{"compound": "CrTa2O5N", "space_group": "Pmn21, orthorhombic", "method": "ML-r²SCAN+U+rVV10", "predicted VBM–CBM gap [eV]": 2.07}
{"compound": "(102) ordered Cd0.75Hg0.25S surface", "space_group": "I-42m, tetragonal", "method": "ML-RPBE", "ΔE_H (RPBE) [eV]": 0.87}
{"compound": "Pb3HfO8", "space_group": "P-421m", "method": "ML-DFT-HSE06", "high-frequency dielectric constant ε∞": 5.26}
{"compound": "a-ZrO2 with a Nb3Sn metal gate", "method": "ML-DFT-r2SCAN", "remark": "a learned potential made the glass", "ideal work of separation with unrelaxed surfaces [J m⁻²]": 1.59}
{"compound": "ordered Rb0.5Li2.5CuBr4", "space_group": "Pm, monoclinic", "method": "ML-DFT-HSE06", "predicted VBM–CBM gap [eV]": 3.81}
{"compound": "amorphous Si39Al30Sc21Y10 oxynitride with 26% N", "method": "ML-DFT-r2SCAN", "remark": "a learned potential made the glass", "predicted electronic gap counting tail states [eV]": 3.33}
{"compound": "SrLa2Cu6", "space_group": "P31, trigonal", "method": "ML-DFT-r2SCAN", "shear modulus G [GPa]": 15.7}
{"compound": "ZnCr3Cu2As6S18", "space_group": "I41/amd, tetragonal", "method": "ML-DFT-HSE06", "predicted VBM–CBM gap [eV]": 1.51}
{"compound": "amorphous Ti49Al34Ge9Sr8 oxide", "method": "ML-DFT-r2SCAN", "remark": "a learned potential made the glass", "static dielectric constant": 16.2}
{"compound": "Tl3ThF7", "space_group": "P-1, triclinic", "method": "ML-DFT-r2SCAN", "r2SCAN-BTE orientationally averaged lattice thermal conductivity at room temperature in the isotopically pure limit [W/mK]": 0.62}
{"compound": "HgBe3S4", "space_group": "R3m", "system": "(01-18) surface", "method": "ML-DFT-r2SCAN", "valence band maximum below the vacuum level [eV]": 5.93}
{"compound": "(114) Li5Sn6 surface", "space_group": "Immm, orthorhombic", "method": "ML-DFT (LDA)", "vacuum work function [eV]": 3.94}
{"compound": "InAlO3", "space_group": "R3c, rhombohedral", "system": "fluorine interstitial defect", "method": "an ML model of the study of a defect (r²SCAN, against HSE06's band edges)", "remark": "further charges may be stable", "mid-gap defect formation energy in the most favourable chemical-potential limit [eV]": 3.82}
{"compound": "Cr2Rh6Ru", "space_group": "C2/m, monoclinic", "method": "ML-DFT-r2SCAN", "predicted VBM–CBM gap [eV]": 0.00}
{"compound": "melt-quenched amorphous hafnium-sulfur (21 at.% Hf and 79 at.% S)", "method": "ML-r²SCAN with HSE06's shift", "remark": "a learned potential made the glass; this method failed a lab check", "predicted optical gap E_opt from Tauc extrapolation [eV]": 2.38}
{"compound": "film of Im-3m Li(100) on I41/a NbO2(100)", "method": "ML-r²SCAN+rVV10", "remark": "this method failed a lab check", "ideal work of separation [J m⁻²]": 1.78}
{"compound": "Ba3AlAs3", "space_group": "Pnma, orthorhombic", "method": "ML-r²SCAN+rVV10", "conduction-band effective mass [m₀]": 0.51}
{"compound": "K21Bi7PbO22", "space_group": "Cm, monoclinic", "system": "temp. 300 K", "method": "ML-r²SCAN+rVV10", "isotopically pure κph [W/mK]": 0.83}
{"compound": "melt-quenched amorphous Ge3Si", "method": "an ML model of a learned potential", "specific mass [g/cm³]": 4.57}
{"compound": "Ce4C3O2", "space_group": "R-3m", "method": "ML-DFT-r2SCAN", "shear modulus G [GPa]": 63}
{"compound": "Nb", "system": "As in dilute solid solution", "method": "ML-DFT-r2SCAN", "impurity solution energy relative to its pure element [eV]": -1.24}
{"compound": "(010) GaSnSe3 surface", "space_group": "Cmc21, orthorhombic", "method": "ML-r²SCAN+rVV10", "surface energy γ [J m⁻²]": 0.15}
{"compound": "CaY2O4", "space_group": "Fd-3m, cubic", "method": "ML-r²SCAN, quasi-harmonic to first order", "r²SCAN orientation-averaged coefficient of linear thermal expansion at room temperature [ppm/°C]": 6.7}
{"compound": "Zr3Mo8SiO32", "space_group": "C2", "method": "ML-DFT-r2SCAN", "remark": "without LO-TO splitting", "highest optical phonon frequency at Γ [cm-1]": 1042}